Crystal, Symmetry, Functional, ε(0)
Cu4MoO5, "P4212, tetragonal", ML-HSE, 11.1